Estimates, from a fitted model

For each compound: ML-estimated C_12 [GPa]; ML-estimated Young's modulus [gigapascals]; ML-estimated mean atomic volume [Å³]
lithium indium antimonide (Li4In4Sb7): 26.0 47 27
Ba9Hf7O23: 78 210 15.4
KCl0.69Br0.31: 7.2 22 32
ErOF: 104 190 12.8
Ga0.1Cr0.9S: 48.5 71 16.6
Rb2ZnSb2S5: 13.0 29 28
magnesium phosphide (MgP2): 38.1 68 22
barium scandium iron oxide (Ba3ScFeO6): 74 130 16.0